Rough figures, taken from calculations and perturbed at random

At the approximate HSE06 level, the nearest-neighbour configuration of the F_O substitutional defect and an empty O lattice site in α-Al2O3 (remark: F_O–v_O(-2) has rearranged away from the named sites) shows a position of the -1/-2 level above the VBM of 7.92 eV. According to approximate HSE06, the 1NN complex of substitutional Si on the Zr site with the Si_Zr substitutional defect in monoclinic ZrO2 (space group P21/c) (remark: some electrons of Si_Zr–Si_Zr(-2) may be the host's own) has a fixed-charge binding energy (q = -2) of 0.53 eV. According to approximate HSE06, Al on Zr's site next to Si on Hf's site in Hf0.5Zr0.5O2 in hafnia's polar orthorhombic form, with Hf and Zr in alternate (001) planes (remark: the host may rearrange around Al_Zr–Si_Hf(+1)) has a position of the +1/0 level above the VBM of 0.79 eV. According to approximate HSE06, As on Si's site next to interstitial C in 4H-SiC (space group P63mc) has a binding energy of the +1 complex of -0.13 eV. According to approximate HSE06, Sr on La's site next to Y on La's site in hexagonal La2O3 has a ε(0/-1) referenced to the valence band edge of 1.05 eV. According to approximate HSE06, the nearest-neighbour pair of a single C interstitial and a single Zn atom replacing Si in silicon (remark: Zn_Si–C_i(+1) can rearrange into a lower defect; Zn_Si–C_i(+1) has rearranged away from the named sites; the host may rearrange around Zn_Si–C_i(+1); Zn_Si–C_i(0) can rearrange into a lower defect; Zn_Si–C_i(0) has rearranged away from the named sites; the host may rearrange around Zn_Si–C_i(0); Zn_Si–C_i can rearrange into a lower defect) has a distance of the +1/0 level below the conduction band of 1.17 eV. According to approximate HSE06, migration of interstitial calcium in TiO2 (space group I41/amd) (anatase, charge +2) has a hopping barrier for long-range diffusion (in all three dimensions) of 0.6 eV. At the approximate HSE06 level, the C_O-C_O complex in baddeleyite-type HfO2 (remark: a level of C_O–C_O may be missing) shows a ε(+2/+1) referenced to the valence band edge of 3.3 eV. At the approximate HSE06 level, Mo on W's site next to interstitial H in bulk 2H-WSe2 shows a binding energy (positive if they attract) (Fermi level at mid-gap) of 0.02 eV. At the approximate HSE06 level, the nearest-neighbour configuration of the Sn_Si substitutional defect and C at a site normally held by O in α-quartz SiO2 (remark: C_O–Sn_Si(+3) may not be converged; C_O–Sn_Si(+2) may not be converged; the host may rearrange around C_O–Sn_Si(+2)) shows a ε(+3/+2) referenced to the valence band edge of 0.24 eV. At the approximate HSE06 level, the N_O-H_i complex in rutile GeO2 shows a fixed-charge binding energy (q = +1) of -0.28 eV. According to approximate HSE06, a complex of arsenic replacing a boron atom and a carbon atom occupying an arsenic site in zinc-blende BAs (remark: As_B–C_As(0) can rearrange into a lower defect; As_B–C_As can rearrange into a lower defect) has a thermodynamic charge transition level (0/-1) from the valence band of 1.78 eV. According to approximate HSE06, S substituting for P with one Te atom in place of a host P atom as its nearest neighbour in zinc-blende GaP (remark: the host may rearrange around S_P–Te_P(0)) has a binding energy with pair and constituents neutral of 1.02 eV. According to approximate r2SCAN, antimony migration by the interstitial mechanism in GaN (space group P63mc) (wurtzite, charge +3) (remark: In r2SCAN another form that isn't compact lies up to 0.1 eV below the one that the barrier counts from) has a migration enthalpy (within the (0 0 1) plane) of 1.71 eV. According to approximate HSE06, an aluminum atom occupying an yttrium site paired with zirconium in place of one yttrium atom in cubic Y2O3 (space group Ia-3) has a +1/0 ionization level above the VBM of 5.28 eV. At the approximate HSE06 level, a single Si vacancy and an interstitial O atom side by side in β-Si3N4 (remark: v_Si–O_i(-4) may not be converged; the host may rearrange around v_Si–O_i(-5); v_Si–O_i(-5) may not be converged; v_Si–O_i can rearrange into a lower defect) shows a -4/-5 level relative to the VBM of 3.94 eV. At the approximate HSE06 level, fluorine at a sulfur site paired with interstitial hydrogen in molybdenite (MoS2) (space group P63/mmc) shows an equilibrium binding energy at the conduction band's bottom of 1.25 eV. According to approximate r2SCAN, interstitial S diffusion in AlN (space group P63mc) (wurtzite, charge -2) (remark: r2SCAN's barrier changed by +0.35 eV from the smaller supercell to the larger, so it may not be converged in the cell's size) has an energy barrier for diffusion (excluding formation) (within the (0 0 1) plane) of 1.08 eV.